| Formula | Space group | Method | Remark | Result |
|---|---|---|---|---|
| amorphous Mg0.61Zr0.28Ti0.11O1.39 | - | ML-r²SCAN+rVV10 | a learned potential made the glass | Young's modulus 129 GPa |
| C4H4N2 | P21/c | ML-r²SCAN | without LO-TO splitting | top optical phonon 3299 cm⁻¹ |
| amorphous Hf0.85La0.15OxNy (N/(N+O) = 0.3) | - | ML-r²SCAN+rVV10 | a learned potential made the glass | density 9.2 g/cm³ |
| amorphous SiO2 with a Cu3Zr overlayer | - | ML-r²SCAN | a learned potential made the glass | unrelaxed work of separation 1.1 J/m² |